# Predictions of a model fitted to DFT for known or invented materials (not first-principles results)

ML-r²SCAN run on barium gold aluminum germanide (BaAuAl₂Ge) (I4mm, no. 107) finished: atomization energy per atom with SOC = 3.95 eV atom⁻¹
ML-r²SCAN run on Tm-Ga-In compound Tm₆Ga₂In (P6̄2m, no. 189) finished: atomization energy per atom with SOC = 4.11 eV atom⁻¹
ML-r²SCAN run on Au-Ru-Ga compound AuRu₂Ga₃ (P4/mmm, no. 123) finished: atomization energy per atom with SOC = 4.29 eV atom⁻¹
ML-r²SCAN+rVV10 run on Be1 Cd1 Se1 Te1 (R3m, no. 160) finished: atomization energy per atom with SOC = 3.09 eV atom⁻¹
ML-r²SCAN run on Fe1 Ir2 Mn1 Ni2 V2 (C2, no. 5) finished: atomization energy per atom with SOC = 5.16 eV atom⁻¹
ML-r²SCAN run on BaGa6CuIr (P4mm) finished: atomization energy per atom with SOC = 3.58 eV atom⁻¹
ML-r²SCAN run on Au6 Ba1 Mg1 P1 Sn1 (P6̄m2, no. 187) finished: atomization energy per atom with SOC = 3.61 eV atom⁻¹
ML-r²SCAN run on Ni-Pd-Al compound NiPd₁₂Al₃ (P6̄m2, no. 187) finished: atomization energy per atom with SOC = 4.49 eV atom⁻¹
ML-r²SCAN+rVV10 run on Ca6 Ge3 S11 Si2 Te6 (Immm, no. 71) finished: atomization energy per atom with SOC = 4.14 eV atom⁻¹
ML-r²SCAN run on La-Os-Pt compound La₂OsPt (Amm2, no. 38) finished: atomization energy per atom with SOC = 5.69 eV atom⁻¹
ML-r²SCAN run on Sr3AlSn3 (C2/m) finished: atomization energy per atom with SOC = 3.25 eV atom⁻¹
ML-r²SCAN+rVV10 run on BiCuP2S6 (R-3) finished: atomization energy per atom with SOC = 3.45 eV atom⁻¹
ML-r²SCAN run on Zr-Fe-Co-Pd compound Zr₄Fe₁₈CoPd (P4/mmm, no. 123) finished: atomization energy per atom with SOC = 4.83 eV atom⁻¹
ML-r²SCAN run on Sr-Ag-Zn compound Sr₂Ag₃Zn₆ (P6̄2m, no. 189) finished: atomization energy per atom with SOC = 2.09 eV atom⁻¹
ML-r²SCAN run on Mg-Ti-In-Pt compound Mg₅TiInPt₅ (Cm, no. 8) finished: atomization energy per atom with SOC = 4.21 eV atom⁻¹
ML-r²SCAN run on La-Fe-Zn compound La₃Fe₂Zn₃ (P6̄2m, no. 189) finished: atomization energy per atom with SOC = 3.22 eV atom⁻¹
ML-r²SCAN run on CaScAl2 (P4/mmm) finished: atomization energy per atom with SOC = 3.65 eV atom⁻¹
ML-r²SCAN run on magnesium germanide (Mg₂Ge) (I4/mmm, no. 139) finished: atomization energy per atom with SOC = 2.65 eV atom⁻¹
ML-r²SCAN+rVV10 run on thallium titanium fluoride (Tl₂TiF₆) (Fm3̄m, no. 225) finished: atomization energy per atom with SOC = 4.46 eV atom⁻¹
ML-r²SCAN run on CaIrTaO6 (P1) finished: atomization energy per atom with SOC = 6.01 eV atom⁻¹
ML-r²SCAN run on Mg4In12Ni3Ag2Pt (C2/m) finished: atomization energy per atom with SOC = 2.83 eV atom⁻¹
ML-r²SCAN+rVV10 run on Rb6La3Pr3Hf2S16 (R-3m) finished: atomization energy per atom with SOC = 5.14 eV atom⁻¹
ML-r²SCAN run on Cd12 O48 Pt8 Ru11 Sc1 (Pm, no. 6) finished: atomization energy per atom with SOC = 4.42 eV atom⁻¹
ML-r²SCAN run on Cr-Co-Pt compound Cr₂CoPt₉ (P4/mmm, no. 123) finished: atomization energy per atom with SOC = 5.07 eV atom⁻¹